# Predictions of a model fitted to DFT (not first-principles results)

With ML-r²SCAN+rVV10, we obtain for monoclinic Cd(NH<sub>3</sub>)<sub>2</sub>Cl<sub>2</sub> in C2/m, monoclinic a hole effective mass m<sub>p</sub>* of 1.92 mₑ.
Calculations on Mg7Sn6As4O25 in Cmcm with ML-r2SCAN meta-GGA yield a hole effective mass m<sub>p</sub>* of 4.4 mₑ.
Calculations on orthorhombic EuZnH<sub>4</sub> in Pnma, orthorhombic with ML-r2SCAN meta-GGA yield a hole effective mass m<sub>p</sub>* of 11.8 mₑ.
Calculations on monoclinic BaMnGa<sub>3</sub>HS<sub>7</sub> in C2, monoclinic with ML-r²SCAN+rVV10 yield a hole effective mass m<sub>p</sub>* of 3.13 mₑ.
With ML-r2SCAN meta-GGA, we obtain for monoclinic K<sub>5</sub>Na<sub>5</sub>Br<sub>4</sub>O<sub>3</sub> in Pm, monoclinic a hole effective mass m<sub>p</sub>* of 8.9 mₑ.
With ML-r²SCAN+rVV10, averaged at 300 K, we obtain for monoclinic Mg<sub>9</sub>Cd<sub>2</sub>O<sub>10</sub>(OH)F in P2<sub>1</sub>/m, monoclinic a mean hole effective mass m<sub>h</sub>* of 2.47 mₑ.
With ML-r²SCAN+U+rVV10, we obtain for rhombohedral Cr<sub>2</sub>VCl<sub>6</sub> in R3, rhombohedral a hole effective mass m<sub>p</sub>* of 14.8 mₑ.
Calculations on tetragonal Cd<sub>14</sub>GeSe<sub>16</sub> in I-42m, tetragonal with ML-r²SCAN+rVV10 yield a hole effective mass m<sub>p</sub>* of 0.90 mₑ.
With ML-r2SCAN meta-GGA, we obtain for tetragonal LiCd<sub>2</sub>GaSe<sub>4</sub> in I-4, tetragonal a hole effective mass m<sub>p</sub>* of 0.82 mₑ.
Calculations on tetragonal Rb<sub>3</sub>Nb(O<sub>2</sub>)<sub>4</sub> in I-42m, tetragonal with ML-r2SCAN meta-GGA yield a hole effective mass m<sub>p</sub>* of 6.9 mₑ.
Calculations on tetragonal RbLiNbTlTe<sub>4</sub> in I-42m, tetragonal with ML-r²SCAN+rVV10 yield a hole effective mass m<sub>p</sub>* of 0.81 mₑ.
Calculations on orthorhombic BiMnS<sub>2</sub>I in Pnma, orthorhombic with ML-r2SCAN meta-GGA yield a hole effective mass m<sub>p</sub>* of 2.10 mₑ.